Output of a DFT surrogate for materials that may not exist (not simulated directly).

Task: estimate the ML-r²SCAN+rVV10 with HSE06 band edges result for Fm-3m Ag(111) on Cmcm BaCu4S3(010) (remark: this method failed a lab check).
Answer: Schottky barrier Φ_n 0.18 eV

Task: estimate the ML-r²SCAN+rVV10 with HSE06 band edges result for TiSi2 (021) (Cmcm) on cubic RbCl (100) (remark: this method failed a lab check).
Answer: Schottky barrier Φ_n 3.17 eV

Task: estimate the ML-r²SCAN+rVV10 with HSE06 band edges result for hexagonal BaAg5 (11-21) on trigonal TiS2 (0001) (remark: this method failed a lab check).
Answer: Schottky barrier Φ_n 0.26 eV

Q: What does ML-r²SCAN+rVV10 with HSE06 band edges give for MAX-phase Ti2AlN (0001) on orthorhombic AlInN2 (010) [wurtzite (10-10)] (remark: this method failed a lab check)?
A: The Schottky barrier Φ_n is 0.44 eV.

Task: estimate the ML-r²SCAN+rVV10 with HSE06 band edges result for Fm-3m ZrN(100) on R-3c Al2O3(01-12) (remark: this method failed a lab check).
Answer: Schottky barrier Φ_n 3.03 eV

Task: estimate the ML-r²SCAN+rVV10 with HSE06 band edges result for cubic ScSb (100) on tetragonal Cu2S (100) (remark: this method failed a lab check).
Answer: Schottky barrier Φ_n 0.51 eV

Q: What does ML-r²SCAN+rVV10 with HSE06 band edges give for C40 NbGe2 (10-10) on trigonal CaCd2As2 (0001) (remark: this method failed a lab check)?
A: The Schottky barrier Φ_n is 0.48 eV.

Task: estimate the ML-r²SCAN+rVV10 with HSE06 band edges result for fcc Pd (100) on tetragonal TlInSe2 (211) (remark: this method failed a lab check).
Answer: Schottky barrier Φ_n 0.25 eV

Q: What does ML-r²SCAN+rVV10 with HSE06 band edges give for hexagonal Zr (0001) on cubic BP (110) (remark: this method failed a lab check)?
A: The Schottky barrier Φ_n is 1.07 eV.

Task: estimate the ML-r²SCAN+rVV10 with HSE06 band edges result for CsCl-type TmTl (111) on hexagonal MoTe2 (0001) (remark: this method failed a lab check; 4f levels left out).
Answer: Schottky barrier Φ_n 0.33 eV

Q: What does ML-r²SCAN+rVV10 with HSE06 band edges give for rhombohedral Bi (0001) on tetragonal AgAlS2 (101) (remark: this method failed a lab check)?
A: The Schottky barrier Φ_n is 1.51 eV.

Q: What does ML-r²SCAN+rVV10 with HSE06 band edges give for hexagonal PdTe (10-10) on orthorhombic AlInN2 (010) [wurtzite (10-10)] (remark: this method failed a lab check)?
A: The Schottky barrier Φ_n is 0.82 eV.

Task: estimate the ML-r²SCAN+rVV10 with HSE06 band edges result for orthorhombic HfSi (110) on hexagonal ZnO (10-10) (remark: this method failed a lab check).
Answer: Schottky barrier Φ_n -0.06 eV

Q: What does ML-r²SCAN+rVV10 with HSE06 band edges give for monoclinic CuAl (001) on CaSiO3 (0001) (R-3) (remark: this method failed a lab check)?
A: The Schottky barrier Φ_n is 2.76 eV.

Task: estimate the ML-r²SCAN+rVV10 with HSE06 band edges result for rhombohedral Ti5Al2C3 (0001) on cubic Li2Te (110), fit 2 (remark: this method failed a lab check).
Answer: Schottky barrier Φ_n 0.40 eV

Task: estimate the ML-r²SCAN+rVV10 with HSE06 band edges result for fcc Pd (111) on c-BN (110) (remark: this method failed a lab check).
Answer: Schottky barrier Φ_n 3.14 eV

Task: estimate the ML-r²SCAN+rVV10 with HSE06 band edges result for orthorhombic CrB (010) on rhombohedral RbLuSe2 (0001) (remark: this method failed a lab check).
Answer: Schottky barrier Φ_n 2.64 eV

Task: estimate the ML-r²SCAN+rVV10 with HSE06 band edges result for Pnnm Pd2B(101) on Fm-3m CaF2(111) (remark: this method failed a lab check).
Answer: Schottky barrier Φ_n 4.09 eV

Task: estimate the ML-r²SCAN+rVV10 with HSE06 band edges result for fluorite-type PtIn2 (111) on anti-PbCl2-type Cs2S (001) (remark: this method failed a lab check).
Answer: Schottky barrier Φ_n 1.67 eV

Q: What does ML-r²SCAN+rVV10 with HSE06 band edges give for Im-3m W(100) on P4/nmm AgLaOS(001) (remark: this method failed a lab check)?
A: The Schottky barrier Φ_n is 0.42 eV.

Q: What does ML-r²SCAN+rVV10 with HSE06 band edges give for fcc Pt (111) on β-Zr2N2S (10-10) (remark: this method failed a lab check)?
A: The Schottky barrier Φ_n is 0.51 eV.

Q: What does ML-r²SCAN+rVV10 with HSE06 band edges give for orthorhombic NiSi (011) on monoclinic HgCdO2 (010) (remark: this method failed a lab check)?
A: The Schottky barrier Φ_n is 0.00 eV.

Task: estimate the ML-r²SCAN+rVV10 with HSE06 band edges result for tetragonal TaO2 (100) on hexagonal CdS (0001)A (remark: this method failed a lab check).
Answer: Schottky barrier Φ_n -0.09 eV

Q: What does ML-r²SCAN+rVV10 with HSE06 band edges give for I4/mcm Ta2Ni(110) on I41/a SrZnF4(101) (remark: this method failed a lab check)?
A: The Schottky barrier Φ_n is 1.23 eV.

Task: estimate the ML-r²SCAN+rVV10 with HSE06 band edges result for tetragonal MnGa (110) on cubic ZnSe (111)B, fit 2 (remark: this method failed a lab check).
Answer: Schottky barrier Φ_n 1.12 eV

Q: What does ML-r²SCAN+rVV10 with HSE06 band edges give for cubic Co2MnSi (110) on rhombohedral MgAl2Se4 (0001) (remark: this method failed a lab check)?
A: The Schottky barrier Φ_n is 0.43 eV.

Task: estimate the ML-r²SCAN+rVV10 with HSE06 band edges result for D03 Fe3Si (111) on rhombohedral B (10-11) (remark: this method failed a lab check).
Answer: Schottky barrier Φ_n 1.41 eV

Q: What does ML-r²SCAN+rVV10 with HSE06 band edges give for β′-NbRu (111) on trigonal Se (10-10) (remark: this method failed a lab check)?
A: The Schottky barrier Φ_n is 1.17 eV.

Task: estimate the ML-r²SCAN+rVV10 with HSE06 band edges result for cubic NbC (100) on orthorhombic Ca2Si (100) (remark: this method failed a lab check).
Answer: Schottky barrier Φ_n 0.62 eV

Task: estimate the ML-r²SCAN+rVV10 with HSE06 band edges result for cubic Ca (100) on β-ZrMo2O8 (001) (remark: this method failed a lab check).
Answer: Schottky barrier Φ_n 0.28 eV

Task: estimate the ML-r²SCAN+rVV10 with HSE06 band edges result for Fm-3m CoSi2(111) on F-43m BP(111)B (remark: this method failed a lab check).
Answer: Schottky barrier Φ_n 1.22 eV

Q: What does ML-r²SCAN+rVV10 with HSE06 band edges give for Fm-3m LuS(100) on P42/mnm MgF2(100) (remark: this method failed a lab check)?
A: The Schottky barrier Φ_n is 1.32 eV.